## Ta$_{3}$Mn (P6$_{3}$/mmc, No. 194)
ML-r2SCAN results
reflectance dip wavelength: 514 nm

## Al$_{6}$Y$_{2}$Bi (P6/mmm, No. 191)
ML-r2SCAN results
reflectance dip wavelength: 508 nm

## Sn$_{4}$Zn$_{3}$AuBa$_{2}$ (P-4m2, No. 115)
ML-r2SCAN results
reflectance dip wavelength: 661 nm

## Ba$_{2}$Y$_{14}$Ge$_{21}$Pd$_{8}$Pt$_{28}$ (P-4m2, No. 115)
ML-r2SCAN results
reflectance dip wavelength: 487 nm

## Cu$_{3}$Si (P6$_{3}$/mcm, No. 193)
ML-r2SCAN results
reflectance dip wavelength: 680 nm

## Mo$_{7}$Fe$_{8}$CrC$_{16}$ (P6$_{3}$/mmc, No. 194)
ML-r2SCAN results
reflectance dip wavelength: 501 nm

## Cu2PdIn4 (R-3m)
ML-r2SCAN results
reflectance dip wavelength: 579 nm

## Zn$_{2}$CuTa (P4/mmm, No. 123)
ML-r2SCAN results
reflectance dip wavelength: 502 nm

## AgZr4N3 (R-3m)
ML-r2SCAN results
reflectance dip wavelength: 542 nm

## Au$_{3}$NiHf$_{2}$ (P4mm, No. 99)
ML-r2SCAN results
reflectance dip wavelength: 654 nm

## Ga$_{4}$InCa$_{5}$ (P4/mmm, No. 123)
ML-r2SCAN results
reflectance dip wavelength: 484 nm

## NpY$_{3}$Dy$_{4}$Se$_{8}$ (R-3m, No. 166)
ML-r²SCAN+rVV10 results
reflectance dip wavelength: 410 nm